Calculated results with some random noise added

| crystal | space group | system | functional | remark | result |
|---|---|---|---|---|---|
| h-BN | P63/mmc | N vacancy | approximate HSE06 | - | ε(0/-1) − E_V 4.26 eV |
| HfZrO4 | Pc | W_Hf-O_i complex, an ordered alloy | approximate HSE06 | - | pair binding energy (W_Hf(0) + O_i(-2) → W_Hf–O_i(-2)) 0.48 eV |
| InGaZnO4 | P2/m | complex of an interstitial O atom and one Al atom in place of a host Ga atom at nearest-neighbour separation, an ordered alloy | approximate HSE06 | - | binding energy of the neutral pair -0.17 eV |
| diamond-cubic Ge | Fd-3m | Ge monovacancy and an interstitial Li atom side by side | approximate HSE06 | the atom fills the vacancy | binding energy with pair and constituents neutral 0.92 eV |
| α-Al2O3 | - | first-neighbour pair formed by Si at a site normally held by Al and a single C atom replacing Al | approximate HSE06 | - | +3/+2 thermodynamic level (from VBM) 0.11 eV |
| ZrO2 | - | Y_Zr-V_Zr pair [-5], tetragonal | approximate r2SCAN | r2SCAN's barrier changed by -0.88 eV from the smaller supercell to the larger, so it may not be converged in the cell's size; The guest and the vacancy have formal charges of one sign, so they may repel, and be kept together only by the definition; With this defect the whole of the smaller supercell can distort from the tetragonal structure, and fall in r2SCAN by 0.9 eV; The lowest form's or the saddle's largest moves, in the smaller cell and then in HSE06, add up to over 0.8 Å, so HSE06's value is less sure | activation energy for migration (within the (0 0 1) plane) 3.14 eV |
| hafnon (HfSiO4) | - | Al in place of one Si atom paired with La replacing a Hf atom | approximate HSE06 | Al_Si–La_Hf can rearrange into a lower defect | stabilization energy of the pair in Al_Si(0) + La_Hf(-1) → Al_Si–La_Hf(-1) 0.06 eV |
| monoclinic HfO2 | - | W replacing a Hf atom beside Mg at a Hf site | approximate HSE06 | - | 0/-1 level, VBM-referenced 3.22 eV |
| 4H-SiC | - | P-on-Si substitution adjacent to a single B atom replacing Si | approximate HSE06 | - | binding energy (positive if they attract) (Fermi level at mid-gap) 0.34 eV |
| cubic Sc2O3 | Ia-3 | magnesium atom occupying a scandium site next to a vacant scandium site | approximate HSE06 | Mg_Sc–v_Sc(-4) may not be converged | -1/-4 level relative to the VBM 2.28 eV |
| Ga2O3 | C2/m | S migration by the interstitial mechanism, β-phase, charge 0 | approximate r2SCAN | - | diffusion barrier (along [0 1 0]) 0.99 eV |
| zinc-blende InP | - | interstitial H and one N atom in place of a host P atom on neighbouring sites | approximate HSE06 | - | energy gain upon N_P(0) + H_i(+1) → N_P–H_i(+1) 1.2 eV |
| alpha-quartz SiO2 | P3221 | Sn on Si's site next to Zr on Si's site | approximate HSE06 | - | +1/0 thermodynamic level below the CBM 7.26 eV |
| c-Si | - | Zn_Si substitutional defect paired with Ga occupying one Si site at nearest-neighbour distance | approximate HSE06 | - | binding energy of the neutral pair 1.24 eV |
| wurtzite BeO | - | 0 state of Pt on interstitial sites | approximate r2SCAN | - | kinetic barrier to long-range diffusion (within the (0 0 1) plane) 1.34 eV |
| bixbyite Y2O3 | - | interstitial H atom directly beside Ge substituting for Y | approximate HSE06 | some electrons of Ge_Y–H_i(-4) may be the host's own | ε(-2/-4) above the valence band maximum 5.59 eV |
| rhombohedral LiTaO3 | - | Mn(i)(+3), unpaired electrons: 4 | approximate HSE06 | - | migration energy (within the (0 0 1) plane) 1.69 eV |
| wurtzite AlN | - | one Ga atom in place of a host Al atom with one H atom in an interstitial position as its nearest neighbour | approximate HSE06 | - | neutral-state association energy 0.21 eV |
| GaP | F-43m | La hopping via vacancies, zinc-blende, on Ga's site, paired with a vacancy of Ga, charge -3 | approximate r2SCAN | The r2SCAN search in 216 sites also met a path whose top is at only about 2.2 eV | hopping barrier for long-range diffusion (in all three dimensions) 2.34 eV |
| WSe2 | P63/mmc | gold migration by the interstitial mechanism, bulk 2H, charge +1 | approximate HSE06 | r2SCAN's barrier changed by -0.12 eV from the smaller supercell to the larger, so it may not be converged in the cell's size | activation energy for migration (within the (0 0 1) plane) 0.46 eV |
| wurtzite GaN | P63mc | interstitial F beside Sn on the Ga site | approximate HSE06 | F_i can rearrange into a lower defect | binding energy (attraction positive) for Sn_Ga(+1) + F_i(0) → Sn_Ga–F_i(+1) -0.02 eV |
| zinc-blende SiGe | - | nearest-neighbor pair of an extra, interstitial O atom and a Ge vacancy, an ordered alloy | approximate HSE06 | the host may rearrange around v_Ge–O_i(-1); v_Ge–O_i(-2) can rearrange into a lower defect; the host may rearrange around v_Ge–O_i(-2); v_Ge–O_i can rearrange into a lower defect | (-1/-2) level measured from the valence band maximum 0.57 eV |
| bixbyite In2O3 | Ia-3 | W at a site normally held by In as a nearest neighbour of Hf at a site normally held by In | approximate HSE06 | Hf_In–W_In(+4) may not be converged | binding energy of the complex formed via Hf_In(+1) + W_In(+3) → Hf_In–W_In(+4) -1.11 eV |
| beta-Si3N4 | P63/m | first-neighbour pair formed by O substituting for N and substitutional C on the Si site | approximate HSE06 | some electrons of C_Si–O_N(-3) may be the host's own; the host may rearrange around O_N(-1) | complex binding energy, C_Si(-2) + O_N(-1) → C_Si–O_N(-3) 1.21 eV |